# Neural-network predictions for real and hypothetical materials (not calculations)

CaSnTe2 (Pm) / ML-r2SCAN / electronic permittivity by r2SCAN 15.6
NaGaS2 (R-3m) / ML-HSE06 / electronic permittivity 5.53
Rb5BaSr2U5O18 (P1) / ML-r2SCAN+U and HSE06 / electronic permittivity 3.78
Mn5Ag4As3F22 (P-1) / ML-r2SCAN+U and HSE06 / electronic permittivity 2.51
LiMg(CS3)(SH) (Pmn2_1) / ML-HSE06 / electronic permittivity 3.71
Pr6Fe4Ni2Se6O9 (P2_12_12) / ML-r2SCAN and HSE06 / electronic permittivity 6.35
PbBaGa2N4 (I-42m) / ML-r2SCAN / electronic permittivity by r2SCAN 8.3
SrP5 (P2_1) / ML-HSE06 / electronic permittivity 8.7
Ca4SbPO (I4mm) / ML-HSE06 / electronic permittivity 6.86
Li5Ta5WO18 (P2/c) / ML-r2SCANh / electronic permittivity 4.12
Mg2TiS4 (Cmmm) / ML-r2SCAN and r2SCAN+rVV10 / electronic permittivity 7.15
AcCuIO6 (C2) / ML-r2SCAN+U and HSE06 / electronic permittivity 3.64